| compound | functional | remark | EWF [eV] |
|---|---|---|---|
| In3Al/a-Al2O3 | ML-DFT (r2SCAN) | a learned potential made the glass; this method failed a lab check | 3.86 |
| Ta3Bi/a-Al2O3, with 2 interfacial O atoms per nm² | ML-DFT (r2SCAN) | a learned potential made the glass; this method failed a lab check | 4.25 |